{"compound": "SrLaAlSiO6", "space_group": "F-43m, cubic", "method": "ML-DFT-r2SCAN", "hole mass [m_0]": 1.62}
{"compound": "PbTe8Se7O32", "space_group": "Aea2, orthorhombic", "system": "temperature: 300", "method": "ML-DFT-r2SCAN", "lattice contribution to the thermal conductivity at 300 K (directional average, single isotope per element, r2SCAN + BTE) [W/mK]": 1.04}
{"compound": "Nd3Fe3Sc2O12", "space_group": "Ia-3d, cubic", "method": "ML-DFT-HSE06", "optical dielectric constant": 4.24}
{"compound": "BiInF4", "space_group": "I4_1/amd, tetragonal", "method": "ML-DFT-r2SCAN", "K0 [GPa]": 62}
{"compound": "a-Al-Ge-O-N (cation ratio Al:Ge = 92:8, N/(N+O) = 0.5)", "method": "ML-r2SCAN with HSE06's shift", "remark": "a learned potential made the glass; this method failed a lab check", "estimated optical band gap (Tauc) [eV]": 4.04}
{"compound": "Cs3VO2S2", "space_group": "P21/c", "method": "ML-DFT-r2SCAN", "K0 [GPa]": 17.9}
{"compound": "Zr9CoNi8RuGa9", "space_group": "I-4m2, tetragonal", "method": "ML-DFT-r2SCAN", "K0 [GPa]": 150}
{"compound": "LaAsO4", "space_group": "P2", "method": "ML-DFT-r2SCAN", "ion-clamped dielectric constant (r²SCAN)": 3.53}
{"compound": "NdI2Cl", "space_group": "P2_1/m, monoclinic", "system": "(001) slab", "method": "ML-r2SCAN+rVV10", "remark": "4f levels left out", "E_vac − E_VBM [eV]": 6.84}
{"compound": "Ca3Al2P4", "space_group": "Pnnm, orthorhombic", "system": "(110) slab, from the bulk band edges", "method": "ML-DFT-r2SCAN", "E_vac − E_VBM [eV]": 3.76}
{"compound": "Ca2(O2)2·H2O", "space_group": "Fmm2, orthorhombic", "system": "(100) slab", "method": "ML-DFT-r2SCAN", "E_vac − E_VBM [eV]": 5.16}
{"compound": "SrMnY2O6", "space_group": "R3, rhombohedral", "method": "ML-r2SCAN+U", "estimated Eg [eV]": 2.73}